Learned estimates of DFT results for materials that may not exist

ML-DFT-r2SCAN run on Fe3MnTi2 (11-28) surface (P6_3/mmc) finished: surface energy = 2.6 J/m2